Within ML-r2SCAN+U shifted to the HSE06 gap, MnZnSrF$_{6}$ (P312) is found to have a refractive index n (λ = 589 nm) of 1.47.
CdZn3Ge4O12 (Im-3) was studied in ML-r2SCAN shifted to the HSE06 gap, where its refractive index n (λ = 589 nm) equals 2.03.
Within ML-r2SCAN shifted to the HSE06 gap with spin–orbit coupling, BiIn$_{2}$As$_{2}$Se$_{7}$ (C2/c) is found to have a refractive index n (λ = 589 nm) of 4.18.
Within ML-r2SCAN+rVV10 shifted to the HSE06 gap, Pb$_{2}$ZnZr$_{2}$Ba$_{2}$K$_{2}$Se$_{10}$ (P$\bar{1}$) is found to have a refractive index n (λ = 589 nm) of 3.09.
Within ML-r2SCAN+rVV10 shifted to the HSE06 gap, C12H18CuN4O4 (P21) is found to have a refractive index n (λ = 589 nm) of 1.66.
Rh$_{8}$MnZn$_{3}$O$_{16}$ (P$\bar{4}$m2) was studied in ML-r2SCAN+U shifted to the HSE06 gap, where its refractive index n (λ = 589 nm) equals 2.64.
ZrAu$_{2}$KCsSe$_{4}$ (P2) was studied in ML-r2SCAN+rVV10 shifted to the HSE06 gap, where its refractive index n (λ = 589 nm) equals 2.62.
Sr12Sn2Bi4S3 (R-3c) was studied in ML-r2SCAN shifted to the HSE06 gap with spin–orbit coupling, where its refractive index n (λ = 589 nm) equals 3.39.
Fe3CoO2F4 (P2) was studied in ML-r2SCAN+U shifted to the HSE06 gap, where its refractive index n (λ = 589 nm) equals 1.84.
Within ML-r2SCAN shifted to the HSE06 gap, Zn$_{4}$Yb$_{8}$Sr$_{5}$O$_{21}$ (I4/m) is found to have a refractive index n (λ = 589 nm) of 1.89.
Within ML-r2SCAN+rVV10 shifted to the HSE06 gap, Cu$_{3}$Cs$_{3}$Sb$_{2}$ (R$\bar{3}$m) is found to have a refractive index n (λ = 589 nm) of 3.31.
Within ML-r2SCAN+rVV10 shifted to the HSE06 gap, Cu$_{2}$AcRbCl$_{6}$ (R$\bar{3}$) is found to have a refractive index n (λ = 589 nm) of 1.75.
Within ML-r2SCAN shifted to the HSE06 gap, Be3Au4O9 (I41/amd) is found to have a refractive index n (λ = 589 nm) of 2.36.
Within ML-r2SCAN+rVV10 shifted to the HSE06 gap, Ag2TlGaSe4 (I-4) is found to have a refractive index n (λ = 589 nm) of 3.21.
ScInP$_{2}$O$_{8}$ (I$\bar{4}$m2) was studied in ML-r2SCAN shifted to the HSE06 gap, where its refractive index n (λ = 589 nm) equals 1.81.
Within ML-r2SCAN shifted to the HSE06 gap, SrZnAsO$_{5}$H (P2$_{1}$2$_{1}$2$_{1}$) is found to have a refractive index n (λ = 589 nm) of 1.77.
ScRe2O9 (Cmc21) was studied in ML-r2SCAN+U+rVV10 shifted to the HSE06 gap, where its refractive index n (λ = 589 nm) equals 2.02.
Within ML-r2SCAN+rVV10 shifted to the HSE06 gap, HgAgSI (Pmma) is found to have a refractive index n (λ = 589 nm) of 2.61.
Within ML-r2SCAN+rVV10 shifted to the HSE06 gap, Mg$_{3}$Ba$_{2}$H$_{6}$Cl$_{14}$ (P$\bar{1}$) is found to have a refractive index n (λ = 589 nm) of 1.70.
Within ML-r2SCAN+U, NaSCN·2H$_{2}$O (P$\bar{1}$) is found to have a refractive index n (λ = 589 nm) of 1.74.
Within ML-r2SCAN shifted to the HSE06 gap, PtScBiO$_{5}$ (C2/c) is found to have a refractive index n (λ = 589 nm) of 2.59.
Within ML-r2SCAN+U shifted to the HSE06 gap, CoZn$_{3}$O$_{4}$ (Pmc2$_{1}$) is found to have a refractive index n (λ = 589 nm) of 2.07.
ZrCaTe$_{3}$ (Pnma) was studied in ML-r2SCAN shifted to the HSE06 gap, where its refractive index n (λ = 589 nm) equals 3.67.
Within ML-r2SCAN shifted to the HSE06 gap, thallium gallium diselenide (TlGaSe$_{2}$) (C2/c) is found to have a refractive index n (λ = 589 nm) of 3.16.